Predictions of a model fitted to DFT for known or invented materials (not simulated directly)

We ran ML-r2SCAN+rVV10 on Cu2ZnGeSeS3 (Cm) and found that its predicted band-gap energy is 0.6 eV.

We ran ML-r²SCAN on Mg$_3$Pt$_4$W (I4/mmm) and found that its predicted band-gap energy is 0.0 eV.

We ran ML-r²SCAN on Ga$_{19}$Zn$_3$V$_{18}$Yb$_6$ (P4/m) and found that its predicted band-gap energy is 0.0 eV.

When RuFeGd (P6$_3$/mmc) is calculated with ML-r²SCAN, the predicted band-gap energy is 0.0 eV.

We ran ML-r²SCAN on GaCdNaP$_2$ (C2) and found that its predicted band-gap energy is 1.1 eV.

When HgNa$_2$S$_2$ (Pbam) is calculated with ML-r2SCAN+rVV10, the predicted band-gap energy is 2.5 eV.

When YO$_4$N (Aem2) is calculated with ML-r2SCAN+rVV10, the predicted band-gap energy is 3.3 eV.

When TiEr$_2$Se$_2$S$_2$ (Pca2$_1$) is calculated with ML-r²SCAN (remark: 4f levels left out), the predicted band-gap energy is 0.1 eV.

We ran ML-r²SCAN on YAlV$_2$O$_8$ (C2/m) and found that its predicted band-gap energy is 3.4 eV.

When Sc3Si6N11 (Pnnm) is calculated with ML-r2SCAN+rVV10, the predicted band-gap energy is 2.6 eV.

We ran ML-r²SCAN on Ag$_4$Mg$_3$La (P4/mmm) and found that its predicted band-gap energy is 0.0 eV.

When In$_6$Sc$_2$Y$_4$N$_9$ (R-3m) is calculated with ML-r²SCAN, the predicted band-gap energy is 0.0 eV.

We ran ML-r2SCAN+rVV10 on Al$_2$Tm$_{13}$ (C2/m) (remark: 4f levels left out) and found that its predicted band-gap energy is 0.0 eV.

When Sr2La4ZnSb3 (P-4m2) is calculated with ML-r²SCAN, the predicted band-gap energy is 0.0 eV.

We ran ML-r²SCAN on Mo$_6$In$_3$FrF$_{28}$ (C2/c) and found that its predicted band-gap energy is 1.7 eV.

When ZnPt$_2$Ti (Pmmn) is calculated with ML-r²SCAN, the predicted band-gap energy is 0.0 eV.